# Values estimated by a neural network for possibly hypothetical materials

When the (0001) surface of Li7Pb2 (P-3m1) is calculated with ML-RPBE, the E_ads(H) from RPBE is 0.12 eV.

When monoclinic CuAl(112̄) on perovskite LaRhO₃(110) is calculated with ML-r²SCAN+rVV10 with HSE06 band edges (remark: this method failed a lab check), the n-type Schottky barrier height is 0.65 eV.

When PrCsF₄ (Pnma) is calculated with ML-r²SCAN+rVV10, the heat of formation is -3.92 eV atom⁻¹.

We ran ML-DFT-r2SCAN on Mo2FeGa (Fm-3m) and found that its mean linear CTE at 300 K is 8.6 ppm/K.

We ran ML-DFT-r2SCAN on Pd₂Ag₃La (C2/c) and found that its estimated electronic band gap is 0.00 eV.

We ran an ML model of a learned potential on amorphous 67.5SiO₂-32.5La₂O₃ (mol%) and found that its volumetric mass density is 4.50 g/cc.

When Pt₂Pd₁₂GaZn₃Sc₆ (P3m1) is calculated with ML-DFT-r2SCAN, the bulk modulus K is 146 GPa.

We ran ML-r²SCAN+rVV10 with HSE06 band edges on an Au(111) coating on Ti-ended CaTiO₃(010) and found that its n-type Schottky barrier height is 1.00 eV.

We ran ML-r²SCAN+rVV10 on Ca₂Sr₂Sb₂Cl (C2/m) and found that its heat of formation is -1.49 eV atom⁻¹.

When NaRb2LuTe3 (C2/m) is calculated with ML-HSEsol (remark: without LO-TO splitting), the highest phonon wavenumber at q = 0 (without LO–TO splitting) is 190 cm-1.

We ran an ML model of a dielectric-dependent hybrid + SOC on the LaLuO₃/BaₓSr₁₋ₓHfO₃ (x = 0.5) heterojunction, pseudomorphic on BiAl₀.₅Y₀.₅O₃(001) (remark: this method failed a lab check) and found that its hole barrier from LaLuO₃ into Ba₀.₅Sr₀.₅HfO₃ is 0.91 eV.

We ran ML-HSE06, on the structure from r²SCAN+U on LiH₃₈C₃₂O₇ (R3̄) and found that its optical dielectric constant is 2.65.

When NiAs₂ on top of AlSb(110) is calculated with ML-DFT-r2SCAN, the interface energy per unit area is 0.77 J m⁻².

When beryllium dichloride (Ibam) (at 300 K) is calculated with ML-r²SCAN+rVV10, the kL (no isotope scattering) is 4.6 W/(m K).

We ran an ML model of a dielectric-dependent hybrid + SOC on the β-(InₓGa₁₋ₓ)₂O₃ (x = 0.25)/β-Al₁.₂₅In₀.₅Ga₀.₂₅O₃ heterojunction, pseudomorphic on β-Al₁.₅Ga₀.₅O₃(2̄01) (remark: this method failed a lab check) and found that its electron barrier from β-In₀.₅Ga₁.₅O₃ into β-Al₁.₂₅In₀.₅Ga₀.₂₅O₃ is 0.81 eV.

When Ru₄Cu₃O₁₂ (321) (Im3̄) is calculated with ML-DFT-r2SCAN, the specific surface energy is 1.54 J m⁻².

When Y₂GeAt₂ (101̄4) (R3̄m) is calculated with ML-r²SCAN+rVV10, the ionisation energy is 4.30 eV.

When the (11-20) surface of RaTeO3 (R3m) is calculated with ML-DFT-r2SCAN, the ionisation energy is 5.33 eV.

We ran ML-r²SCAN+U on sodium nickel trifluoride (Pm3̄m) and found that its modulus of rigidity is 44.1 GPa.

We ran ML-DFT-HSE06 on Mn3MoO6 (R3) and found that its estimated electronic band gap is 1.82 eV.

When antisite tungsten on the tellurium sublattice in Sc₂WO₁₀Te₂ (P2₁/c) is calculated with ML-DD-RSH-CAM (remark: further charges may be stable), the ε(1+/0) − Ev is 3.82 eV.

When a-Si₀.₅₇Y₀.₄₃O₀.₉₁₁N₀.₅₈₃ is calculated with ML-r²SCAN with HSE06's shift (remark: a learned potential made the glass; this method failed a lab check), the estimated optical band gap Eg from the Tauc plot is 4.55 eV.

When MgCa₂Cl₆ (C2/m) is calculated with ML-DFT-r2SCAN, the r2SCAN electronic dielectric constant is 2.71.

We ran ML-r²SCAN+rVV10 on La₆Sb₃AsP₂ (C2/m) and found that its modulus of rigidity is 38.5 GPa.